A fitted model's guesses for real and hypothetical materials:

With an ML model of a dielectric-dependent hybrid with spin–orbit coupling, we obtain for LaYO3/CaZrO3 on PbZr0.5Hf0.5O3(001) (remark: this method failed a lab check) a barrier height for holes going from LaYO₃ to CaZrO₃ of 0.39 eV.
Calculations on SrTiO3/Ba0.5Sr0.5Hf0.25Ti0.75O3 on LaAl0.25Sc0.75O3(001) with an ML model of a dielectric-dependent hybrid with spin–orbit coupling (remark: this method failed a lab check) yield a barrier height for holes going from SrTiO₃ to Ba₀.₅Sr₀.₅Hf₀.₂₅Ti₀.₇₅O₃ of 0.24 eV.
Calculations on the SrZrₓTi₁₋ₓO₃ (x = 0.25)/BaTiO₃ interface on a (001) SrTiO₃ substrate with an ML model of a dielectric-dependent hybrid with spin–orbit coupling (remark: this method failed a lab check) yield a barrier height for holes going from SrZr₀.₂₅Ti₀.₇₅O₃ to BaTiO₃ of -0.41 eV.
Calculations on the LaₓBi₁₋ₓScO₃ (x = 0.5)/KₓAg₁₋ₓNbO₃ (x = 0.5) interface on a (001) Ba₀.₅Pb₀.₅Hf₀.₅Ti₀.₅O₃ substrate with an ML model of a dielectric-dependent hybrid with spin–orbit coupling (remark: this method failed a lab check) yield a barrier height for holes going from La₀.₅Bi₀.₅ScO₃ to K₀.₅Ag₀.₅NbO₃ of 0.41 eV.
Calculations on the β-Al₀.₂₅In₀.₅Ga₁.₂₅O₃/β-(AlₓGa₁₋ₓ)₂O₃ (x = 0.125) interface on a (010) β-Al₀.₂₅In₀.₂₅Ga₁.₅O₃ substrate with an ML model of a dielectric-dependent hybrid with spin–orbit coupling (remark: this method failed a lab check) yield a barrier height for holes going from β-Al₀.₂₅In₀.₅Ga₁.₂₅O₃ to β-Al₀.₂₅Ga₁.₇₅O₃ of 0.08 eV.
With an ML model of a dielectric-dependent hybrid with spin–orbit coupling, we obtain for Ca0.5Pb0.5Zr0.5Hf0.5O3/NaSbO3 on SrTiO3(001) (remark: this method failed a lab check) a barrier height for holes going from Ca₀.₅Pb₀.₅Zr₀.₅Hf₀.₅O₃ to NaSbO₃ of 1.89 eV.
Calculations on the BiScO₃/Sr₀.₅Pb₀.₅Zr₀.₅Sn₀.₅O₃ interface on a (001) SrTiO₃ substrate with an ML model of a dielectric-dependent hybrid with spin–orbit coupling (remark: this method failed a lab check) yield a barrier height for holes going from BiScO₃ to Sr₀.₅Pb₀.₅Zr₀.₅Sn₀.₅O₃ of 0.26 eV.
With an ML model of a dielectric-dependent hybrid with spin–orbit coupling, we obtain for β-Al0.5In0.25Ga1.25O3/β-Al0.75Ga1.25O3 on β-Al0.25Ga1.75O3(−201) (remark: this method failed a lab check) a barrier height for holes going from β-Al₀.₅In₀.₂₅Ga₁.₂₅O₃ to β-Al₀.₇₅Ga₁.₂₅O₃ of 0.28 eV.
With an ML model of a dielectric-dependent hybrid with spin–orbit coupling, we obtain for the β-Ga₂O₃/β-AlₓIn₁₋ₓGaO₃ (x = 0.5) interface on a (2̄01) β-Al₀.₇₅Ga₁.₂₅O₃ substrate (remark: this method failed a lab check) a barrier height for holes going from β-Ga₂O₃ to β-Al₀.₅In₀.₅GaO₃ of -0.46 eV.
Calculations on the LaScₓIn₁₋ₓO₃ (x = 0.75)/SrZrₓHf₁₋ₓO₃ (x = 0.25) interface on a (001) KNbO₃ substrate with an ML model of a dielectric-dependent hybrid with spin–orbit coupling (remark: this method failed a lab check) yield a barrier height for holes going from LaSc₀.₇₅In₀.₂₅O₃ to SrZr₀.₂₅Hf₀.₇₅O₃ of 0.55 eV.
Calculations on the BaₓSr₁₋ₓTiO₃ (x = 0.5)/KTaₓNb₁₋ₓO₃ (x = 0.75) interface on a (001) LaLuO₃ substrate with an ML model of a dielectric-dependent hybrid with spin–orbit coupling (remark: this method failed a lab check) yield a barrier height for holes going from Ba₀.₅Sr₀.₅TiO₃ to KTa₀.₇₅Nb₀.₂₅O₃ of 0.28 eV.
Calculations on the SrZrO₃/KTaO₃ interface on a (001) AgNbO₃ substrate with an ML model of a dielectric-dependent hybrid with spin–orbit coupling (remark: this method failed a lab check) yield a barrier height for holes going from SrZrO₃ to KTaO₃ of -0.13 eV.
Calculations on PbTiO3/LaAlO3 on SrTiO3(001) with an ML model of a dielectric-dependent hybrid with spin–orbit coupling (remark: this method failed a lab check) yield a barrier height for holes going from PbTiO₃ to LaAlO₃ of 1.17 eV.
Calculations on the KTaₓNb₁₋ₓO₃ (x = 0.75)/CaHfₓSn₁₋ₓO₃ (x = 0.25) interface on a (001) PbSnO₃ substrate with an ML model of a dielectric-dependent hybrid with spin–orbit coupling (remark: this method failed a lab check) yield a barrier height for holes going from KTa₀.₇₅Nb₀.₂₅O₃ to CaHf₀.₂₅Sn₀.₇₅O₃ of 0.68 eV.
Calculations on the YₓBi₁₋ₓScO₃ (x = 0.5)/BaₓSr₁₋ₓTiO₃ (x = 0.5) interface on a (001) AgSbO₃ substrate with an ML model of a dielectric-dependent hybrid with spin–orbit coupling (remark: this method failed a lab check) yield a barrier height for holes going from Y₀.₅Bi₀.₅ScO₃ to Ba₀.₅Sr₀.₅TiO₃ of 0.81 eV.
With an ML model of a dielectric-dependent hybrid with spin–orbit coupling, we obtain for the β-AlₓIn₁₋ₓGaO₃ (x = 0.75)/β-AlGaO₃ interface on a (010) β-Al₀.₂₅Ga₁.₇₅O₃ substrate (remark: this method failed a lab check) a barrier height for holes going from β-Al₀.₇₅In₀.₂₅GaO₃ to β-AlGaO₃ of 0.03 eV.
Calculations on the SrTiO₃/KₓNa₁₋ₓTaO₃ (x = 0.5) interface on a (001) BaSnO₃ substrate with an ML model of a dielectric-dependent hybrid with spin–orbit coupling (remark: this method failed a lab check) yield a barrier height for holes going from SrTiO₃ to K₀.₅Na₀.₅TaO₃ of 0.35 eV.
Calculations on the β-Al₀.₂₅In₀.₅Ga₁.₂₅O₃/β-AlInₓGa₁₋ₓO₃ (x = 0.25) interface on a (2̄01) β-Al₀.₇₅In₀.₂₅GaO₃ substrate with an ML model of a dielectric-dependent hybrid with spin–orbit coupling (remark: this method failed a lab check) yield a barrier height for holes going from β-Al₀.₂₅In₀.₅Ga₁.₂₅O₃ to β-AlIn₀.₂₅Ga₀.₇₅O₃ of 0.45 eV.
With an ML model of a dielectric-dependent hybrid with spin–orbit coupling, we obtain for β-Al0.75Ga1.25O3/β-Al0.25In0.25Ga1.5O3 on β-Al0.25Ga1.75O3(010) (remark: this method failed a lab check) a barrier height for holes going from β-Al₀.₇₅Ga₁.₂₅O₃ to β-Al₀.₂₅In₀.₂₅Ga₁.₅O₃ of -0.01 eV.
Calculations on the KTaO₃/CaTiO₃ interface on a (001) SrTiO₃ substrate with an ML model of a dielectric-dependent hybrid with spin–orbit coupling (remark: this method failed a lab check) yield a barrier height for holes going from KTaO₃ to CaTiO₃ of -0.27 eV.
With an ML model of a dielectric-dependent hybrid with spin–orbit coupling, we obtain for the KₓAg₁₋ₓTaO₃ (x = 0.5)/SrSnO₃ interface on a (001) K₀.₅Na₀.₅TaO₃ substrate (remark: this method failed a lab check) a barrier height for holes going from K₀.₅Ag₀.₅TaO₃ to SrSnO₃ of 0.83 eV.
Calculations on the NaTaO₃/SrHfₓGe₁₋ₓO₃ (x = 0.25) interface on a (001) PbHfO₃ substrate with an ML model of a dielectric-dependent hybrid with spin–orbit coupling (remark: this method failed a lab check) yield a barrier height for holes going from NaTaO₃ to SrHf₀.₂₅Ge₀.₇₅O₃ of -0.07 eV.
Calculations on the PbSnO₃/BaZrₓSn₁₋ₓO₃ (x = 0.25) interface on a (001) NdScO₃ substrate with an ML model of a dielectric-dependent hybrid with spin–orbit coupling (remark: this method failed a lab check) yield a barrier height for holes going from PbSnO₃ to BaZr₀.₂₅Sn₀.₇₅O₃ of 1.06 eV.
Calculations on the β-AlₓIn₁₋ₓGaO₃ (x = 0.5)/β-(InₓGa₁₋ₓ)₂O₃ (x = 0.25) interface on a (010) β-Ga₂O₃ substrate with an ML model of a dielectric-dependent hybrid with spin–orbit coupling (remark: this method failed a lab check) yield a barrier height for holes going from β-Al₀.₅In₀.₅GaO₃ to β-In₀.₅Ga₁.₅O₃ of 0.17 eV.